ML-DFT-r2SCAN gives LiScSe$_{2}$ in P2$_{1}$2$_{1}$2$_{1}$ an electronic permittivity of 7.29.
ML-r²SCAN+rVV10 predicts that Cmcm DyCl3(010) on Pnma YF3(010) (remark: this method failed a lab check) has a work of separation of 0.22 J/m².
ML-DFT-r2SCAN gives InPdY$_{2}$ in P4/mmm a bulk modulus of 74 GPa.
ML-DFT-r2SCAN predicts that Sr3CaGa in Cmcm has a predicted band gap of 0.00 eV.